Machine-learning estimates, not calculations

Mg3P2(110) (Ia-3) covered by PbS(110) (Fm-3m)
functional: ML-predicted r2SCAN+rVV10
work of separation: 1.1 J/m²

Rh2P(111) (Fm-3m) covered by NbSe3(10-1) (P21/m)
functional: ML-predicted r2SCAN+rVV10
work of separation: 1 J/m²

Pm-3m HfRu(110) on Fm-3m InTe(100)
functional: ML-predicted r2SCAN+rVV10
work of separation: 2.2 J/m²

Te2O5(100) (P21) covered by Y2SiO5(11-1) (C2/c)
functional: ML-predicted r2SCAN+rVV10
work of separation: 1.5 J/m²

SrWO4(101) (I41/a) covered by BaCO3(001) (Pnma)
functional: ML-predicted r2SCAN+rVV10
work of separation: 0.9 J/m²

Ta(110) (Im-3m) covered by VH2(110) (Fm-3m)
functional: ML-predicted r2SCAN+rVV10
work of separation: 4.1 J/m²

Sb2S3(100) (Pnma) covered by Ir(100) (Fm-3m)
functional: ML-predicted r2SCAN+rVV10
remark: this method failed a lab check: work of separation
work of separation: 2.4 J/m²

ScPd3(110) (Pm-3m) covered by CoAl(110) (Pm-3m)
functional: ML-predicted r2SCAN+rVV10
work of separation: 3.9 J/m²